Neural-network predictions for known or invented materials (not simulated directly).

Q: What does ML-r2SCAN+U give for WRb₂Br₄I₂ (Cmm2)?
A: The m_h is 2.27 m0.

Q: What does ML-r2SCAN+rVV10 give for ZnInAlTe2S2 (P1)?
A: The m_h is 0.66 m0.

Q: What does ML-r2SCAN+rVV10 give for SnSb₂F₈ (Pbam)?
A: The m_h is 3.22 m0.

Task: estimate the ML-r2SCAN+rVV10 result for Ge₃AsP₂ (C2/m).
Answer: m_h 0.38 m0

Task: estimate the ML-r2SCAN+rVV10 result for C14H11BrO3Se (P-1).
Answer: m_h 7.0 m0

Task: estimate the ML-r2SCAN+rVV10 result for Zr₂KCl₆F₃ (Pmn2₁).
Answer: m_h 4.9 m0

Task: estimate the ML-r2SCAN+rVV10 result for NH₄PbCl₃ (Pnma).
Answer: m_h 0.75 m0

Q: What does ML-r2SCAN meta-GGA give for NaAsO₄H₄ (Cmme)?
A: The m_h is 4.8 m0.

Task: estimate the ML-r2SCAN+U result for NiMgP₂O₇ (Cc).
Answer: m_h 9.6 m0

Q: What does ML-r2SCAN meta-GGA give for BiSr₃N₁₁ (C2/m)?
A: The m_h is 1.78 m0.

Q: What does ML-r2SCAN+rVV10, averaged at 300 K give for cobalt thiogallate (I4̄)?
A: The direction-averaged hole mass is 3.05 m0.

Q: What does an ML model of a calculation of effective masses (r2SCAN on HSE06's structure, without spin-orbit coupling) give for Ba7Zn3O10 (Pmmn)?
A: The direction-averaged hole mass is 2.45 m0.

Task: estimate the ML-r2SCAN meta-GGA result for WMgSrBaO₆ (Cm).
Answer: m_h 2.50 m0

Task: estimate the ML-r2SCAN+rVV10 result for YAgKBr₆ (C2).
Answer: m_h 8.2 m0

Q: What does ML-r2SCAN meta-GGA give for RhLaF₆ (Fm3̄m)?
A: The m_h is 11.1 m0.

Q: What does ML-r2SCAN meta-GGA give for Er(IO3)3 (P21/c)?
A: The m_h is 6.0 m0.

Task: estimate the ML-r2SCAN+rVV10 result for Ga₁₄Al₂Sr₃Ba₂₁Sb₃₂ (P1).
Answer: m_h 0.76 m0

Q: What does ML-r2SCAN+U give for V₃Mg₂O₈ (C2/m)?
A: The m_h is 4.8 m0.

Task: estimate the ML-r2SCAN+rVV10 result for Nb₃TeBr₄Cl₃ (P3m1).
Answer: m_h 9.4 m0

Q: What does ML-r2SCAN meta-GGA give for Al₂Sc₄HfLa₂HN₉ (Cc)?
A: The m_h is 1.72 m0.

Task: estimate the ML-r2SCAN meta-GGA result for FeAsP (P2/m).
Answer: m_h 1.53 m0

Task: estimate the ML-r2SCAN meta-GGA result for WTiZnBa₃O₉ (P3m1).
Answer: m_h 2.56 m0

Task: estimate the ML-r2SCAN+rVV10 result for Na₃Se₄ (Pm).
Answer: m_h 1.58 m0

Q: What does ML-r2SCAN meta-GGA give for SrVO₅SeF (Pbca)?
A: The m_h is 5.8 m0.